Machine-learning estimates, not calculations

formula & functional & remark & work of interfacial separation [J/m²] \\
\hline
orthorhombic Nb2C(100)/orthorhombic Sr2Si(100) interface & estimated r2SCAN+rVV10 & this method failed a lab check: work of separation & 1.94 \\